Surrogate-model predictions

Task: estimate the ML-estimated r²SCAN+rVV10 result for Zn(0001)/TiN(001) (remark: this method has passed no lab check, and failed one on pairs that react).
Answer: work of separation 1.1 J m-2